Properties predicted by machine learning for materials that may not exist.

compound & space group & case & functional & remark & result \\
\hline
TaIn4Ga3Sn12F36 & P-43m & - & ML-r2SCAN and r2SCAN+rVV10 & - & electronic permittivity 3.43 \\
Sn(100) on SiC(110) (zinc blende structure) & - & - & ML-r2SCAN+rVV10 with HSE06 band edges & - & electron barrier 0.51 eV \\
trigonal GdY$_3$Zn$_3$SiO$_{11}$ & P31m & neutral Gd monovacancy, Gd-rich & ML-r²SCAN & - & formation energy 13.48 eV \\
F-43m SiC(110) on Cmcm Sr3Sn2O7(100) & - & - & ML-r2SCAN+rVV10 & this method failed a lab check & work of separation 1.46 J/m² \\
ZnS(10$\bar{1}$0) (P6$_3$mc) [4H polytype]/ZnSe$_2$(100) (Pa$\bar{3}$) interface & - & - & ML-r2SCAN+rVV10 with HSE06 band edges & - & valence offset (film less substrate) -1.08 eV \\
ScNi$_2$/Si(001) & - & - & ML-r²SCAN & - & interface energy -0.25 J/m² \\
cubic Mo$_3$Ni$_3$Bi$_4$ & I$\bar{4}$3d & - & ML-r²SCAN & - & hole mass 1.89 m_e \\
Sc3Mn3Os4Ir2 & Pmm2 & - & ML-r²SCAN & - & resistivity at 300 K 41.3 μΩ cm \\
PbGeS2 & Cmcm & - & ML-r2SCAN+rVV10 & - & predicted band gap 0.75 eV \\
orthorhombic Na$_2$GeTe$_3$ (011) surface & Pnma & - & ML-r²SCAN & - & surface energy 0.20 J/m² \\
Ce2Sn9B8AsS4 & R3m & (11-20) surface & ML-BEEF-vdW, on RPBE's structures & - & adsorption energy of CO by BEEF-vdW -1.08 eV \\
monoclinic AgNiCoO$_4$ & P2/m & - & ML-r²SCAN & - & static dielectric constant 11.8 \\